Machine-learning estimates, not calculations

We ran ML-HSE06 on a Sc_Si substitution next to silicon substituting for nitrogen in beta-Si3N4 (remark: shallow levels aren't counted) and found that its +2/+1 charge-state transition energy above the VBM is 1.77 eV.
When a complex of an interstitial Fe atom and the Ni_Ti substitutional defect at nearest-neighbour separation in anatase TiO2 (I41/amd) is calculated with ML-HSE06 (remark: shallow levels aren't counted), the position of the +4/+3 level above the VBM is 0.49 eV.
We ran ML-estimated HSE06 on zinc at an aluminum site next to an extra, interstitial aluminum atom in rhombohedral LaAlO3 (R-3c) (remark: shallow levels aren't counted) and found that its +3/+2 charge-state transition energy above the VBM is 0.07 eV.
When an extra Co atom between lattice sites next to a single Cu interstitial in germanium is calculated with estimated HSE06 (remark: shallow levels aren't counted), the position of the +2/0 level above the VBM is 0.65 eV.